Crystal & Symmetry & Functional & Effective mass of electrons [m_e] \\
\hline
Al2CdIn2As4S & P4/mmm & ML-HSE06 with spin-orbit coupling where it matters, over all directions & 0.132 \\
triclinic CdMn$_{4}$O$_{4}$F$_{6}$ & P1 & ML-r2SCAN+U & 3.8 \\
RbNaAl2Cl8 & R-3, rhombohedral & ML-r2SCAN+rVV10 & 0.45 \\
behierite (TaBO$_{4}$) & - & ML-r2SCAN+rVV10, without spin-orbit coupling, over all directions & 3.3 \\
orthorhombic RbI$_{3}$ & Pnma & ML-r2SCAN, without spin-orbit coupling, over all directions & 3.4 \\
triclinic Y$_{3}$Sn$_{3}$SbPbI$_{4}$O$_{8}$ & P-1 & ML-r2SCAN+rVV10 & 0.70 \\
monoclinic ordered Cd$_{0.5}$Hg$_{0.5}$InTeI & P2$_{1}$/c & ML-r2SCAN+rVV10 & 0.43 \\
triclinic Bi$_{14}$O$_{20}$(SeO$_{4}$) & P1 & ML-r2SCAN & 1.46 \\
triclinic C$_{34}$H$_{20}$F$_{4}$O$_{2}$ & P-1 & ML-r2SCAN+rVV10 & 6.1 \\
monoclinic TiGe$_{3}$O$_{8}$ & P2$_{1}$/c & ML-r2SCAN & 1.76 \\
RbSrBeCuAg2Te4 & R-3m & ML-r2SCAN+rVV10 & 0.30 \\
trigonal CsPr(TeO$_{3}$)$_{2}$ & P-3m1 & ML-r2SCAN+rVV10 & 1.44 \\